Rough figures, taken from calculations and perturbed at random

approximate HSE06 run on ferroelectric orthorhombic HfO2, Al occupying one Hf site directly beside the Ta_Hf substitutional defect (remark: some electrons of Al_Hf–Ta_Hf(-8) may be the host's own; Al_Hf–Ta_Hf(-8) may not be converged; some electrons of Ta_Hf(-5) may be the host's own; Ta_Hf(-5) may not be converged) finished: energy lowering upon pairing, Al_Hf(-1) + Ta_Hf(-5) + 2 e⁻ → Al_Hf–Ta_Hf(-8) = 0.07 eV
approximate HSE06 run on 4H-SiC, 1NN complex of one As atom in place of a host Si atom with an extra C atom between lattice sites finished: Fermi-level-dependent binding energy at the conduction band's bottom = 1.41 eV